Neither calculated nor measured, every value below is a machine-learned model's estimate of what the named method would find. Some random noise has been added.

Turning to a lithium interstitial complexed with a chromium interstitial (Li_i–Cr_i) in cubic CaF2, the surrogate DFT-HSE06 binding energy (positive if they attract) (between neutral defects) amounts to 0.2 eV.
For the interfacial work of separation of titanium disilicide (001) (C54 type) coated with cobalt aluminide (110), with an amount of phosphorus equivalent to 0.43 ML at the boundary (remark: this method has passed no lab check, and failed one on pairs that react), surrogate r2SCAN+rVV10 yields 2.2 J/m2.
For the relaxed separation work for the platinum(001)/lithium niobate-type lithium niobate (11-20) interface after the addition of 12.2 atoms/nm² of silicon (remark: this method failed a lab check: a work of adhesion's change between two substrates), the surrogate r2SCAN+rVV10 value is 1.7 J/m2.
The entry for a vacancy of In next to Ti on In's site in CuAu-I ordered InGaAs2 (P-4m2, an ordered alloy) records the surrogate DFT-HSE06 binding energy Eb (positive if bound) for neutral defects as 0.8 eV.
This section concerns a substitutional tellurium atom sitting between the Cr3Ge film and the germanium(111) surface (remark: an idealized interface), whose segregation energy (final minus initial energy as the dopant leaves the semiconductor interior for the best interface site) in surrogate DFT-r2SCAN is -2.10 eV.
The short answer is that the surrogate DFT-HSE06 binding energy Eb (positive means attraction) for neutral pair from neutral constituents for the Sb-vacancy pair (SbSi–VSi) in zinc-blende Si0.5Ge0.5 (F-43m, ordered alloy) is 1.9 eV.
If you need the segregation energy (dopant energy at the best interface site minus that inside the semiconductor) for a single cobalt interstitial at the germanium(110) face beneath a layer of hafnium monosilicide (remark: an idealized interface), surrogate DFT-r2SCAN gives about -2.7 eV.
For the Ru_i–Sc_i complex in C (#227), the binding energy of the complex (energy released on pairing) for neutral pair from neutral constituents expected from surrogate DFT-HSE06 is 5.0 eV.
With exchange and correlation described by surrogate DFT-HSE06, the binding energy of the complex for neutral pair from neutral constituents (positive if bound) for a pair made of a W substitutional and a Ni substitutional in α-Ge is about 0.8 eV.
The surrogate DFT-HSE06 value of the binding energy (positive if they attract) (between neutral defects) for Cd on Al's site next to Ru on Al's site in zinc-blende AlAs (F-43m) is 0.2 eV.
When osmium(0001) bonded to fluorite-type calcium fluoride (111) with 3.4 atoms/nm² of hydrogen in between (remark: this method failed a lab check: a work of adhesion's change between two substrates) is treated with surrogate r2SCAN+rVV10, the separation energy per unit area (after relaxation, impurity kept on the side that minimizes the energy) is about 0.57 J/m2.
[surrogate r2SCAN+rVV10] The work of separation for sodium(110) on Ti-terminated Mn5Si3-type pentatitanium trisilicide (10-11) with 1.40 ML of carbon between them (remark: this method has passed no lab check, and failed one on pairs that react) is 1.3 J/m2.
Modelling the complex formed by H at the Ge position and Ta at the Si position in zinc-blende SiGe (F-43m, No. 216, chemically ordered alloy) with surrogate DFT-HSE06, one finds that the pair binding energy (neutral pair from neutral constituents, positive = bound) is 3.14 eV.
What does surrogate DFT-HSE06 give for the binding energy E_b (neutral defects, energy cost of separating the pair) of H on Te's site next to interstitial N in ZnTe (F-43m)? 3.2 eV.
This section concerns a pair made of an In vacancy and interstitial Mn in zinc-blende InP (F-43m, #216), whose pair binding energy (> 0 is attractive) for neutral defects in surrogate DFT-HSE06 is 4.5 eV.
